# Surrogate-model predictions

SnO$_2$(100) covered by YbSi$_2$(11$\bar{2}$0) by ML-r2SCAN+rVV10 (remark: this method failed a lab check) => separation work 1.93 J m⁻²
La$_2$Hf$_2$O$_7$(110) covered by Th(111) by ML-r2SCAN+rVV10 (remark: this method failed a lab check) => separation work 1.09 J m⁻²
ZrIr$_3$(111) covered by LaZn$_5$(10$\bar{1}$0) by ML-r2SCAN+rVV10 (remark: this method failed a lab check) => separation work 3.80 J m⁻²
P21/m TaSe3(10-1) on P63/mmc InSe(0001) by ML-r2SCAN+rVV10 (remark: this method failed a lab check) => separation work 0.22 J m⁻²